ML-r²SCAN predicts that UTi2Cu3Ag6 (Amm2) has an interband part of Im ε(ω) at a photon energy of 0.75 eV of 54.
ML-r²SCAN gives YScGa$_9$Ag$_2$Ir$_2$ (P4mm) an interband part of Im ε(ω) at a photon energy of 0.75 eV of 45.9.
ML-r²SCAN gives Y2InMn2 (C2/m) an interband part of Im ε(ω) at a photon energy of 0.75 eV of 39.5.
ML-r²SCAN predicts that ScTi$_4$Fe$_5$ (P3m1) has an interband part of Im ε(ω) at a photon energy of 0.75 eV of 32.6.
ML-r²SCAN gives Sc4Sn2CN (P-3m1) an interband part of Im ε(ω) at a photon energy of 0.75 eV of 26.0.
ML-r²SCAN predicts that V6InAs (Pm-3) has an interband part of Im ε(ω) at a photon energy of 0.75 eV of 50.1.
ML-r²SCAN gives CdV$_6$Se$_8$ (R$\bar{3}$) an interband part of Im ε(ω) at a photon energy of 0.75 eV of 9.7.
ML-r²SCAN gives La3Rh3Mn (Cmcm) an interband part of Im ε(ω) at a photon energy of 0.75 eV of 45.9.
ML-r²SCAN gives SrMg$_2$Ag$_2$Sn$_2$ (R$\bar{3}$m) an interband part of Im ε(ω) at a photon energy of 0.75 eV of 4.82.
ML-r²SCAN gives Mn$_2$CrGe (P4/mmm) an interband part of Im ε(ω) at a photon energy of 0.75 eV of 30.5.
ML-r²SCAN predicts that Hf$_2$VMo (R$\bar{3}$m) has an interband part of Im ε(ω) at a photon energy of 0.75 eV of 54.
ML-r2SCAN+rVV10 predicts that Ca$_2$FeSbN (P4/mmm) has an interband part of Im ε(ω) at a photon energy of 0.75 eV of 11.8.
ML-r²SCAN predicts that Al4Tl9In3Pt16 (P4/mmm) has an interband part of Im ε(ω) at a photon energy of 0.75 eV of 53.
ML-r²SCAN predicts that Y2Co2Zn (Immm) has an interband part of Im ε(ω) at a photon energy of 0.75 eV of 40.2.
ML-r²SCAN predicts that Mg$_2$Y$_4$Au$_3$ (C2/m) has an interband part of Im ε(ω) at a photon energy of 0.75 eV of 49.6.
ML-r2SCAN+U predicts that CuCa$_2$Co$_3$O$_8$ (R3m) has an interband part of Im ε(ω) at a photon energy of 0.75 eV of 9.4.